# Learned estimates of DFT results for possibly hypothetical materials (not first-principles results)

non-crystalline (Ta2O5)0.85(Y2O3)0.15
functional: ML-r2SCAN+rVV10
remark: a learned potential made the glass
ρ: 7.4 g/cm3

bilayer TaCoSe4
functional: ML-r2SCAN+rVV10
remark: this method failed a lab check
work of adhesion (W_ad): 0.34 J/m^2

La2 O3 [R-3]
functional: ML-r2SCAN+U
average electron effective mass: 0.7 m_0

Cs6 Na6 S10 Zn1 [P63mc], S_{Zn} defect
functional: ML-hybrid DFT (HSE06)
remark: further charges may be stable
(+/0) thermodynamic transition level above the valence band edge: 0.4 eV

Al1 O15 Sn1 Ti16 V1(101) [Pmn21]
functional: ML-DFT-PBEsol
surface formation energy: 1.6 J/m^2

junction between zinc selenide and ZnxMg1−xS (x = 0.4375) on Zn0.25Mg0.75S(001)
functional: ML-HSE06 with spin–orbit coupling
remark: this method failed a lab check
E_v(ZnSe) - E_v(Zn0.4375Mg0.5625S): 1.2 eV

Mg5TeS4 [I4/mmm], Al on Mg's site
functional: an ML model of the study of a defect (r2SCAN+rVV10, against HSE06's band edges, with one trapped carrier's self-interaction removed)
remark: further charges may be stable
defect formation energy E_f (E_F at midgap, most favorable chemical potentials): 0.3 eV

SrZn2As2 [P-3m1], (01-11) surface, from the bulk band edges
functional: ML-hybrid DFT (HSE06)
ionization potential: 3.9 eV

Sb3 Sc10 Sn3 [P-62m]
functional: ML-DFT (r2SCAN)
enthalpy of formation: -0.9 eV per atom

Al2 Ge2 O8 Sr1 [C2/c], V_{O} defect, in the growth limit that most favours this defect
functional: ML-r2SCAN with HSE06 band edges
remark: further charges may be stable
ΔH_f (E_F = E_VBM + E_g/2): 1.2 eV

Au1 Zn15 [P-6m2]
functional: ML-DFT (r2SCAN)
intraband plasma frequency: 7.1 eV

RbLaO2 (0001) covered by LaZn5 (11-21), lattice match 2
functional: ML-r2SCAN+rVV10
remark: this method failed a lab check
ideal work of separation (W_sep): 0.3 J/m^2

non-crystalline In26Ge41Se33
functional: ML-r2SCAN with HSE06's shift
remark: a learned potential made the glass; this method failed a lab check
predicted optical band gap E_g from the Tauc plot: 0.4 eV

Pd3Pt5 [P4/mmm]
functional: ML-DFT (r2SCAN)
modulus of rigidity (G): 62 GPa

P-3m1 AgScSe2(0001) on P213 RuSi(100)
functional: ML-r2SCAN+rVV10 with HSE06 band edges
E_v(AgScSe2) - E_v(RuSi): -0.2 eV

non-crystalline (SiO2)0.424(ZrO2)0.4(La2O3)0.176
functional: ML-r2SCAN+rVV10
remark: a learned potential made the glass
formation energy E_f: -3.5 eV per atom

Fe2 Pt1 Zn6 [Fmmm]
functional: ML-DFT (r2SCAN)
intraband plasma frequency: 5.1 eV

F2 H1 In1 O2 Rb2(010) [C2221]
functional: ML-r2SCAN+rVV10
ionization potential: 4.3 eV

junction between AlxGa1−xP (x = 0.5625) and AlxGa1−xP (x = 0.5) on GaAs(001)
functional: ML-HSE06 with spin–orbit coupling
remark: this method failed a lab check
E_c(Al0.5Ga0.5P) - E_c(Al0.5625Ga0.4375P): 0.0 eV

Y2Mg11CuAg15 [P-62m]
functional: ML-DFT (r2SCAN)
incompressibility: 71 GPa

amorphous Si70B13Ti10Y7 oxide
functional: ML-r2SCAN with HSE06's shift
remark: a learned potential made the glass; this method failed a lab check
predicted optical band gap E_g from the Tauc plot: 4.9 eV

Ge2 Hf2 Rh1 Sc1 [Pm], P_{Ge} defect
functional: ML-r2SCAN with HSE06 band edges
remark: further charges may be stable
(+/0) thermodynamic transition level above the valence band edge: 0.9 eV

Nb1 Rh2 Zn1 [Pmmn]
functional: ML-DFT (r2SCAN)
intraband plasma frequency: 4.0 eV

La2AuN [Pnma]
functional: ML-DFT (r2SCAN)
bulk resistivity at room temperature: 148 uOhm cm

Ag2 La1 Mg5(121) [Immm]
functional: ML-r2SCAN+rVV10
work function: 3.6 eV

Co3 In7 Ni3 Te7 [P-4m2]
functional: ML-r2SCAN+rVV10
incompressibility: 73 GPa

W alloyed with O (T = 900 K)
functional: ML-DFT (r2SCAN)
intergranular segregation free energy: -3.1 eV

Sb [R-3m], isolated Sn solute atom
functional: ML-r2SCAN+rVV10
enthalpy of solution from the pure element: 0.1 eV

amorphous Si49Ca38Mo13 oxynitride with 47% N
functional: ML-r2SCAN+rVV10
remark: a learned potential made the glass
formation energy E_f: -2.2 eV per atom

Co4Sc3Al2V3O16 [P1]
functional: ML-DFT (r2SCAN)
incompressibility: 189 GPa

CuAu (101)/strontium fluoride (110) stack
functional: ML-r2SCAN+rVV10 with HSE06 band edges
φ_Bn: 4.4 eV

C1 Cu2 Se3 [Cmc21]
functional: ML-DFT (r2SCAN)
modulus of rigidity (G): 28 GPa